ML-r2SCAN gives amorphous W54Si46 (remark: a learned potential made the glass) a ΔEf of 0.10 eV/atom.

ML-r2SCAN+rVV10 gives amorphous 47La$_{2}$O$_{3}$·39Nb$_{2}$O$_{5}$·14B$_{2}$O$_{3}$ (remark: a learned potential made the glass) a ΔEf of -3.30 eV/atom.

ML-r2SCAN+rVV10 gives melt-quenched amorphous AlBaSrCaOxNy (Al:Ba:Sr:Ca = 55:20:18:7, O:N = 71:29) (remark: a learned potential made the glass) a ΔEf of -2.60 eV/atom.

ML-r2SCAN+rVV10 gives melt-quenched amorphous Ni0.48C0.07N0.23H0.22 (density 2.726 g/cm³) (remark: a learned potential made the glass) a ΔEf of 0.21 eV/atom.

ML-r2SCAN gives a-Ni0.79Co0.17P0.04 (remark: a learned potential made the glass) a ΔEf of 0.06 eV/atom.

ML-r2SCAN+rVV10 predicts that melt-quenched amorphous B0.53Ge0.24Zr0.23O1.735 (remark: a learned potential made the glass) has a ΔEf of -2.57 eV/atom.

ML-r2SCAN gives a-Mo0.47Ba0.44Ni0.09 (remark: a learned potential made the glass) a ΔEf of 0.17 eV/atom.

ML-r2SCAN+rVV10 predicts that amorphous Zr53N35Co12 oxide (remark: a learned potential made the glass) has a ΔEf of -2.73 eV/atom.

ML-r2SCAN+rVV10 gives melt-quenched amorphous Zr0.92Al0.08O1.96 (remark: a learned potential made the glass) a ΔEf of -3.63 eV/atom.

ML-r2SCAN gives a-Co0.92As0.08 (remark: a learned potential made the glass) a ΔEf of 0.08 eV/atom.

ML-r2SCAN+rVV10 gives melt-quenched amorphous Ge0.58Hf0.33Zn0.09O1.91 (remark: a learned potential made the glass) a ΔEf of -2.37 eV/atom.

ML-r2SCAN+rVV10 gives melt-quenched amorphous N-Si-C-H (28 at.% Si, 19 at.% C and 17 at.% H, balance N, density 2.728 g/cm³) (remark: a learned potential made the glass) a ΔEf of -0.55 eV/atom.

ML-r2SCAN+rVV10 gives melt-quenched amorphous Pb0.2Ge0.23Se0.43S0.14 (remark: a learned potential made the glass) a ΔEf of -0.28 eV/atom.

ML-r2SCAN+rVV10 gives melt-quenched amorphous SiBOxNy (Si:B = 80:20, O:N = 82:18) (remark: a learned potential made the glass) a ΔEf of -2.48 eV/atom.

ML-r2SCAN+rVV10 gives amorphous Zn51In35Ta14 oxide (remark: a learned potential made the glass) a ΔEf of -1.95 eV/atom.

ML-r2SCAN+rVV10 predicts that melt-quenched amorphous Ni0.24Si0.21N0.2H0.35 (density 1.831 g/cm³) (remark: a learned potential made the glass) has a ΔEf of -0.31 eV/atom.

ML-r2SCAN+rVV10 predicts that amorphous Ag15Ge18Se30Te37 (remark: a learned potential made the glass) has a ΔEf of -0.03 eV/atom.

ML-r2SCAN+rVV10 gives melt-quenched amorphous HfNbOxNy (Hf:Nb = 89:11, O:N = 50:50) (remark: a learned potential made the glass) a ΔEf of -2.62 eV/atom.

ML-r2SCAN+rVV10 predicts that melt-quenched amorphous LiBOxNy (Li:B = 82:18, O:N = 51:49) (remark: a learned potential made the glass) has a ΔEf of -1.67 eV/atom.

ML-r2SCAN+rVV10 predicts that melt-quenched amorphous Ge0.33Sb0.14Se0.53 (remark: a learned potential made the glass) has a ΔEf of -0.13 eV/atom.

ML-r2SCAN predicts that a-Co0.4Al0.34Ni0.26 (remark: a learned potential made the glass) has a ΔEf of -0.22 eV/atom.

ML-r2SCAN+rVV10 gives amorphous Sb31Si7Se62 (remark: a learned potential made the glass) a ΔEf of -0.23 eV/atom.

ML-r2SCAN+rVV10 predicts that melt-quenched amorphous B0.6Mg0.4O1.3 (remark: a learned potential made the glass) has a ΔEf of -2.72 eV/atom.

ML-r2SCAN+rVV10 predicts that melt-quenched amorphous Si0.41B0.3Mg0.15P0.14O1.77 (remark: a learned potential made the glass) has a ΔEf of -2.75 eV/atom.

ML-r2SCAN+rVV10 predicts that melt-quenched amorphous Hf0.2Sb0.26Se0.49S0.05 (remark: a learned potential made the glass) has a ΔEf of -0.74 eV/atom.

ML-r2SCAN+rVV10 gives amorphous Ta73B21H6 at 2.265 g/cm³ (remark: a learned potential made the glass) a ΔEf of 0.02 eV/atom.

ML-r2SCAN+rVV10 predicts that melt-quenched amorphous Al0.59Ge0.22La0.19O1.61 (remark: a learned potential made the glass) has a ΔEf of -2.99 eV/atom.

ML-r2SCAN+rVV10 gives melt-quenched amorphous HfLaSiOxNy (Hf:La:Si = 49:41:10, O:N = 58:42) (remark: a learned potential made the glass) a ΔEf of -2.79 eV/atom.

ML-r2SCAN+rVV10 predicts that melt-quenched amorphous In0.5Zn0.26Ga0.24O1.37 (remark: a learned potential made the glass) has a ΔEf of -1.78 eV/atom.

ML-r2SCAN+rVV10 gives melt-quenched amorphous In0.05Si0.05Se0.9 (remark: a learned potential made the glass) a ΔEf of -0.04 eV/atom.

ML-r2SCAN+rVV10 predicts that melt-quenched amorphous Nb0.81Si0.12Bi0.07O2.37 (remark: a learned potential made the glass) has a ΔEf of -2.78 eV/atom.

ML-r2SCAN+rVV10 predicts that amorphous 90.3SiO$_{2}$·7.5La$_{2}$O$_{3}$·2.2TiO$_{2}$ (remark: a learned potential made the glass) has a ΔEf of -3.09 eV/atom.